Machine-learning estimates, not calculations

formula & theory & remark & interfacial work of separation [J/m²] \\
\hline
tetragonal zinc phosphide (001) grown on tetragonal barium titanate (100) & ML-r2SCAN+rVV10 & - & 0.98 \\
cubic LaNi$_{2}$ (111) grown on monoclinic Nb$_{2}$Se (100) & ML-r2SCAN+rVV10 & - & 1.95 \\
Pmmn CuTe(001) on R-3m KErS2(0001) & ML-r2SCAN+rVV10 & this method failed a lab check: work of separation & 0.24 \\
rhombohedral titanium(III) oxide (11$\bar{2}$0) grown on β′-TaRu (101) & ML-r2SCAN+rVV10 & - & 3.7 \\